* F-43m ScPtSb(110) on C2/c Nb2O5(111): ML-r2SCAN+rVV10 interface dipole Δ -0.44 eV
* P6<sub>3</sub>/mmc RhTe(10-10) deposited on I-42d CuInS<sub>2</sub>(101), fit 3: ML-r2SCAN+rVV10 interface dipole Δ -0.43 eV
* I4/mmm Sr<sub>2</sub>ZnN<sub>2</sub>(001) deposited on I-42d AgInS<sub>2</sub>(110): ML-r2SCAN+rVV10 interface dipole Δ -3.36 eV
* I41/amd YSi2(103) on I-4 ZnGa2Te4(100): ML-r2SCAN+rVV10 interface dipole Δ -0.61 eV